compound	method	remark	electron injection barrier [eV]
MgGeN₂(010) [Pna2₁] with a Ni₃Sn₄(100) [C2/m] overlayer	ML-r2SCAN+rVV10 with HSE06 band edges	this method failed a lab check	1.94